Compound; Functional; Remark; Work of separation [J/m²]
hexagonal BeO(0001)A/hexagonal V2AlC(0001); ML-r2SCAN+rVV10; this method failed a lab check; 3.18
bcc W(110)/C15 HfMo2(111), coincidence cell 3; ML-r2SCAN+rVV10; this method failed a lab check; 5.89
Fm-3m PbTe(110) on I4/mmm Ba4As2O(101); ML-r2SCAN+rVV10; this method failed a lab check; 0.84
Pm-3m LaAlO3(110) on Fd-3m C(111); ML-r2SCAN+rVV10; this method failed a lab check; 3.06
rhombohedral KNdS2(10-14)/cubic SiC2N4(111); ML-r2SCAN+rVV10; this method failed a lab check; 0.87
orthorhombic Pd3B(010)/hexagonal ZnO(10-10); ML-r2SCAN+rVV10; this method failed a lab check; 1.81
P63/mmc Ta4AlC3(0001) on Pnma TiSi(210); ML-r2SCAN+rVV10; this method failed a lab check; 3.97
TaN(10-10) [P-62m]/trigonal ZrTe2(0001); ML-r2SCAN+rVV10; this method failed a lab check; 1.48